Approximate values: calculated results with some random noise added.

The approximate PBE0 functional places the double donor level (2+/+) above Ev for the Si(Sc)–Zr(Sc) pair in cubic Sc2O3 at about 4.58 eV.
For the Hf(Y)–Vac(Y) pair in bixbyite Y2O3 (remark: the host may rearrange around Hf_Y–v_Y(+1)), approximate PBE0 gives the transition level (+/2-) above Ev as about 1.85 eV.
Evaluating the acceptor level (0/-) above Ev for the point defect Re(W) in 2H-WSe2 (remark: the donor level of Re_W is probably too deep) with approximate r2SCAN meta-GGA gives 1.22 eV.
Approximate r2SCAN meta-GGA | a vacancy of Mo next to a vacancy of S in 2H-MoS2 (P63/mmc) (remark: a lower state of v_Mo–v_S(-1) may be missing) | double acceptor level (-/2-) above Ev | about 0.66 eV
Entry for the C(S)–F(S) pair in molybdenite (MoS2) (No. 194) (remark: at or just beyond a band edge in HSE06): approximate HSE06 hybrid DFT donor level (+/0) above Ev = about 0.31 eV.
Question: For the C(O)–Si(Al) pair in α-Al2O3, what is the donor level (+/0) above Ev in approximate r2SCAN meta-GGA? Answer: 2.34 eV.
In approximate r2SCAN meta-GGA, the transition level (3+/+) above Ev associated with La on Hf's site next to N on O's site in HfSiO4 (I41/amd) (remark: La_Hf–N_O(+1) has rearranged away from the named sites; the host may rearrange around La_Hf–N_O(+1); the host may rearrange around La_Hf–N_O(+3)) is 0.20 eV.
Approximate HSE06 hybrid DFT | the F(O)–F(O) pair in quartz (SiO2) (No. 154) | transition level (2+/0) above Ev | about 2.99 eV
For reference, the approximate r2SCAN meta-GGA donor level (+/0) above Ev for the Sr(Hf)–Sr(Hf) pair in HfZrO4 (No. 7, an ordered alloy) (remark: the host may rearrange around Sr_Hf–Sr_Hf(+1); a lower state of Sr_Hf–Sr_Hf(+1) may be missing; the host may rearrange around Sr_Hf–Sr_Hf(0)) is 0.26 eV.
The short answer is that the approximate r2SCAN meta-GGA double acceptor level (-/2-) above Ev for Al on Si's site next to Si on Hf's site in HfSiO4 (I41/amd) (remark: Al_Si–Si_Hf can rearrange into a lower defect) is 4.30 eV.
The table lists the approximate r2SCAN meta-GGA acceptor level (0/-) above Ev for the Vac(Ga)–H(i) pair in zinc-blende GaP as about 0.28 eV.
This section concerns the N(O)–Sr(La) pair in rhombohedral perovskite LaAlO3 (remark: the host may rearrange around N_O–Sr_La(+1)), whose double donor level (2+/+) above Ev in approximate HSE06 hybrid DFT is about 1.3 eV.
